{"formula": "Ba5Nb3O12F", "sg": "P63/m", "case": "(0001) surface", "xc": "an ML model of the study of adsorption in HSE06+D4 (starting from r2SCAN's structures)", "H adsorption energy (HSE06+D4) [eV]": 1.14}
{"formula": "Bi2Cs2PbSn", "sg": "P212121, No. 19", "xc": "ML-r2SCAN meta-GGA", "electron band mass [mₑ]": 0.65}
{"formula": "Fm-3m LaN(100) on top of Fm-3m NaBr(100)", "xc": "ML-r2SCAN+rVV10 with HSE06 band edges", "valence band offset of LaN with respect to NaBr [eV]": 3.21}
{"formula": "Cr3Ge on AlGaAs2(001)", "xc": "ML-r2SCAN meta-GGA", "specific interface energy γi [J m-2]": 1.81}